# Estimates from a network trained on simulations (not calculations)

When amorphous Zr0.8Ti0.2O2/Si is calculated with ML-r2SCAN with hybrid band edges (remark: a learned potential made the glass; this method failed a lab check), the conduction band discontinuity (Zr0.8Ti0.2O2 minus Si) is 0.8 eV.

When a (10-13) slab of B1 Mg1 Pt2 [#180] is calculated with ML-DFT-r2SCAN, the γ_surf is 1.6 J/m^2.

When a (20-1) slab of Hf1 Mn1 Nb2 O9 [#5] (from the bulk band edges) is calculated with ML-DFT-r2SCAN, the IP is 8.0 eV.

We ran ML-HSE06 with spin–orbit coupling on the interface of Al0.8125Ga0.1875As with Al0.5Ga0.5As0.8125P0.1875, strained to GaAs (110) (remark: this method failed a lab check) and found that its conduction band step from Al0.8125Ga0.1875As to Al0.5Ga0.5As0.8125P0.1875 is 0.1 eV.